Estimates, from a fitted model

Columns: ML-estimated lattice contribution to the thermal conductivity [W/(m K)]; ML-estimated melting temperature [kelvins]; ML-estimated atomic volume [Å³]; ML-estimated compression modulus [GPa]; ML-estimated highest phonon frequency ω_max [cm⁻¹]
Ag2Sn2Pb3O8 = 1.96 1168 15.59 76 620
MnGa₃ = 4.11 950 15.69 90 270
TiTeS = 3.72 1381 23.0 34 360
Y₂TeS₂O₁₃ = 1.49 1107 14.34 53 1300
OsBi₂Mn = 2.99 1103 22.0 70 190
GeSbTe₃ = 0.75 782 31.3 35 270
Ba₂MgAs₂ = 1.13 1529 31.7 37 250
YbZn2Sb1.84Sn0.16 = 1.97 1163 25.0 52 190
LaOs₀.₃Au₀.₇Sb₂ (P4/nmm, #129) = 1.31 1515 25.7 78 170
Ga₁₃Rb₃Se₂₁ = 1.54 1198 26.7 29 300
Ca₀.₀₂Mg₀.₉₈SiAs₂ (I4̄2d, #122) = 10.0 1304 23.2 66 410
YbCo2Au2 = 3.88 1402 16.61 120 230
GeAg₃P₇ = 1.74 1039 19.36 69 470
Nb0.81CoSb0.96Si0.04 = 3.99 1641 17.51 150 300
Ag2CdSiTe4 (I-42m) = 0.62 978 30.3 43 350
Ga0.15In1.85Se3 = 1.32 1145 28.0 34 260
LuNi₀.₉₇Co₀.₀₃Sb = 5.2 1756 20.0 110 200
CaBe₂In₂Sb₄ = 1.82 1028 25.6 48 430
Zn₀.₁₅Mo₀.₈₅Se₂ = 5.7 1421 20.6 56 360
Ba3Y2Ag6Te6Se3 = 0.52 1369 28.8 40 190
ZrNiPb = 7.0 1553 19.69 120 200
Lu₀.₇₅Tb₀.₂₅AuGe = 3.42 1659 19.93 110 200
Hf6Te2Ru = 6.4 2207 21.1 130 210
Hf₀.₀₃Zr₀.₉₇N₀.₉₁ = 56 3295 12.17 230 510